Q: What does ML-r2SCAN with HSE06 band edges give for Mg_Cu in CaCuSF [P4/nmm, tetragonal] (growth conditions most conducive to defect formation) (remark: further charges may be stable)?
A: The formation energy with Fermi level at valence band top (charge +1) is 0.65 eV.

Task: estimate the ML-r2SCAN with HSE06 band edges result for interstitial H in TaON [C2/m] (in the growth that favours it most) (remark: further charges may be stable).
Answer: formation energy with Fermi level at valence band top (charge +1) -1.58 eV

Task: estimate the ML-r2SCAN with HSE06 band edges result for Co on V's site in CaBi6V4O20 [P-1] (in the growth that favours it most) (remark: further charges may be stable).
Answer: formation energy with Fermi level at valence band top (charge +1) 1.45 eV

Task: estimate the ML-r2SCAN+rVV10 with HSE06 band edges result for Teᵢ in Hg₂MnTe₃ [Imm2, orthorhombic] (growth conditions most conducive to defect formation) (remark: further charges may be stable).
Answer: formation energy with Fermi level at valence band top (charge +1) 1.29 eV

Q: What does ML-r2SCAN+rVV10 with HSE06 band edges give for Pm_Cd in AgCuCdSiTe₄ [I-4, tetragonal] (growth conditions most conducive to defect formation) (remark: further charges may be stable)?
A: The formation energy with Fermi level at valence band top (charge +1) is 1.22 eV.

Task: estimate the ML-r2SCAN with HSE06 band edges result for As_Si in Ca₂Si [Pnma, orthorhombic] (growth conditions most conducive to defect formation) (remark: further charges may be stable).
Answer: formation energy with Fermi level at valence band top (charge +1) -0.35 eV

Task: estimate the ML-r2SCAN with HSE06 band edges result for F_Se in Zn₂SeS [P-4m2, tetragonal] (growth conditions most conducive to defect formation) (remark: further charges may be stable).
Answer: formation energy with Fermi level at valence band top (charge +1) -0.39 eV

Task: estimate the ML-r2SCAN+rVV10 with HSE06 band edges result for C_P in MgSnAsP [I2₁2₁2₁, orthorhombic] (growth conditions most conducive to defect formation) (remark: further charges may be stable).
Answer: formation energy with Fermi level at valence band top (charge +1) 3.77 eV

Q: What does ML-r2SCAN with HSE06 band edges give for interstitial H in As [Cmcm] (in the growth that favours it most) (remark: further charges may be stable)?
A: The formation energy with Fermi level at valence band top (charge +1) is 1.41 eV.

Q: What does ML-r2SCAN+rVV10 with HSE06 band edges give for Ta on Hg's site in CsTbHgSe3 [Cmcm] (in the growth that favours it most) (remark: further charges may be stable)?
A: The formation energy with Fermi level at valence band top (charge +1) is 0.85 eV.

Task: estimate the ML-r2SCAN with HSE06 band edges result for Ir_Mo in majindeite (Mg₂Mo₃O₈) (growth conditions most conducive to defect formation) (remark: further charges may be stable).
Answer: formation energy with Fermi level at valence band top (charge +1) 0.43 eV

Task: estimate the ML-r2SCAN with HSE06 band edges result for Hᵢ in LiMg₂GaS₄ [I-42m, tetragonal] (growth conditions most conducive to defect formation) (remark: further charges may be stable).
Answer: formation energy with Fermi level at valence band top (charge +1) -0.46 eV